| Crystal | Symmetry | Case | Functional | Electron affinity [eV] |
|---|---|---|---|---|
| CsLa2CuSe4 | Cmcm | (010) surface, from the bulk band edges | ML-r2SCAN+rVV10 | 1.7 |